{"formula": "Y2Ni", "sg": "#64", "xc": "ML-r²SCAN", "vibrational free energy at 50 K [meV/atom]": 21.2}